Machine-learning estimates, not calculations

Fm-3m Co2FeGa(111) on P63/mmc Nb2AlC(0001) | ML-r2SCAN+rVV10 | work of separation: 5.23 J/m²
film of trigonal SrMg₂N₂(0001) on rhombohedral Ba₂PCl(011̄2) | ML-r2SCAN+rVV10 | work of separation: 0.38 J/m²
film of tetragonal ZrO₂(100) on rhombohedral CsICl₂(101̄1) | ML-r2SCAN+rVV10 | work of separation: 0.77 J/m²
film of rhombohedral MgTiO₃(011̄2) on orthorhombic TlAgTe(100) | ML-r2SCAN+rVV10 | work of separation: 0.53 J/m²
P6/mmm TaB2(10-11) on Pm-3m NbRh3(110) | ML-r2SCAN+rVV10 | work of separation: 4.2 J/m²
P6/mmm TiB2(10-11) on R-3m Y2C(0001) | ML-r2SCAN+rVV10 | work of separation: 2.83 J/m²
film of cubic AcH₂(111) on cubic HfO₂(111) | ML-r2SCAN+rVV10 (remark: this method failed a lab check: work of separation) | work of separation: 0.95 J/m²
film of rhombohedral BiAlO₃(112̄0) on cubic ScAuSn(110) | ML-r2SCAN+rVV10 | work of separation: 2.22 J/m²
film of hexagonal Hf₂S(101̄2) on cubic Laves phase ScNi₂(100) | ML-r2SCAN+rVV10 | work of separation: 3.91 J/m²
La(111)/NaTaO₃(010) (orthorhombic perovskite structure) interface | ML-r2SCAN+rVV10 (remark: this method failed a lab check: a work of adhesion's change between two substrates) | work of separation: 1.15 J/m²
film of cubic TiW(111) [bcc (111)] on cubic YB₁₂(111) | ML-r2SCAN+rVV10 | work of separation: 5.29 J/m²
Pd(001)/PbO(001) (litharge structure) interface | ML-r2SCAN+rVV10 (remark: this method failed a lab check: a work of adhesion's change between two substrates) | work of separation: 1.36 J/m²
F-43m NbRuSb(110) on R-3c IrF3(10-14) | ML-r2SCAN+rVV10 | work of separation: 3.19 J/m²
film of orthorhombic Ti₆Ge₅(011) on hexagonal Hf₅Ge₃(101̄1) | ML-r2SCAN+rVV10 | work of separation: 3.43 J/m²
film of tetragonal Y₂BiO₂(001) on fcc Cu(111) | ML-r2SCAN+rVV10 | work of separation: 2.85 J/m²
Sr(111)/Pd-terminated PdCoO₂(0001) (delafossite structure) interface | ML-r2SCAN+rVV10 (remark: this method has passed no lab check, and failed one on pairs that react) | work of separation: 2.93 J/m²
film of bcc V(110) on hexagonal Pt₂Ge(112̄1) | ML-r2SCAN+rVV10 | work of separation: 4.89 J/m²
film of orthorhombic Pt₂Ge₃(100) on orthorhombic CaAg(010) | ML-r2SCAN+rVV10 | work of separation: 2.18 J/m²
film of trigonal Sc₂C(0001) on hexagonal LaCu₂(0001) | ML-r2SCAN+rVV10 | work of separation: 2.99 J/m²
film of tetragonal CuGaTe₂(110) on orthorhombic BaSiO₃(001) | ML-r2SCAN+rVV10 | work of separation: 0.43 J/m²
film of tetragonal Co₂B(101) on tetragonal NbP(103) | ML-r2SCAN+rVV10 | work of separation: 3.35 J/m²
film of cubic Fe(110) on orthorhombic V₂C(010) | ML-r2SCAN+rVV10 | work of separation: 4.67 J/m²
film of tetragonal Mo₂B(001) on cubic MgS(100) | ML-r2SCAN+rVV10 (remark: this method failed a lab check: work of separation) | work of separation: 1.96 J/m²
film of tetragonal MoSi₂(001) on antifluorite Li₂O(111) | ML-r2SCAN+rVV10 (remark: this method failed a lab check: work of separation) | work of separation: 0.54 J/m²